Estimates from a network trained on simulations for known or invented materials (not simulated directly):

When Co3Ti on amorphous Al2O3 is calculated with ML-r2SCAN (remark: a learned potential made the glass), the unrelaxed work of separation is 2.36 J/m².
We ran ML-r2SCAN on a crystalline CdRh gate on a-HfO₂ (remark: a learned potential made the glass) and found that its unrelaxed work of separation is 1.06 J/m².
We ran ML-r2SCAN on a Ru₃Sb gate on a-Al₂O₃ (remark: a learned potential made the glass) and found that its unrelaxed work of separation is 0.38 J/m².
We ran ML-r2SCAN on crystalline Pb3TaN4 on amorphous Al2O3 with 4.5 O/nm² between them (remark: a learned potential made the glass) and found that its unrelaxed work of separation is 2.37 J/m².
We ran ML-r2SCAN on a CoSb gate on a-HfSiO₄ (remark: a learned potential made the glass) and found that its unrelaxed work of separation is 0.05 J/m².
When a MnMo gate on a-Al₂O₃ is calculated with ML-r2SCAN (remark: a learned potential made the glass), the unrelaxed work of separation is 2.36 J/m².
We ran ML-r2SCAN on WLu on amorphous SiO2 (remark: a learned potential made the glass) and found that its unrelaxed work of separation is 2.79 J/m².
When a crystalline Ta₃ZrN₄ gate on a-Al₂O₃, interfacial oxygen 2 nm⁻² is calculated with ML-r2SCAN (remark: a learned potential made the glass), the unrelaxed work of separation is 1.72 J/m².
We ran ML-r2SCAN on SbZr on amorphous Al2O3 (remark: a learned potential made the glass) and found that its unrelaxed work of separation is 0.89 J/m².
We ran ML-r2SCAN on a Rh₃Al gate on a-HfSiO₄, interfacial oxygen 2 nm⁻² (remark: a learned potential made the glass) and found that its unrelaxed work of separation is 1.48 J/m².
We ran ML-r2SCAN on Sn3Ru on amorphous HfO2 (remark: a learned potential made the glass) and found that its unrelaxed work of separation is 0.37 J/m².
We ran ML-r2SCAN on a BeW gate on a-HfO₂ (remark: a learned potential made the glass) and found that its unrelaxed work of separation is 3.15 J/m².
We ran ML-r2SCAN on Ag3Sc on amorphous HfO2 (remark: a learned potential made the glass) and found that its unrelaxed work of separation is 2.37 J/m².
We ran ML-r2SCAN on a Pt₃V gate on a-SiO₂ (remark: a learned potential made the glass) and found that its unrelaxed work of separation is 0.61 J/m².
We ran ML-r2SCAN on a crystalline Zr₃MoN₄ gate on a-ZrO₂, interfacial oxygen 4.5 nm⁻² (remark: a learned potential made the glass) and found that its unrelaxed work of separation is 5.34 J/m².
We ran ML-r2SCAN on an AuTc gate on a-Al₂O₃ (remark: a learned potential made the glass) and found that its unrelaxed work of separation is 0.62 J/m².